ML estimates (not first-principles results)

* YCrTeO6 (space group P-31c): ML-r2SCAN+U universal anisotropic index 0.52
* RbLaIn4I8 (space group Pnnm): ML-r2SCAN+rVV10 shifted to the HSE06 gap Abbe number (ν_d) 8.6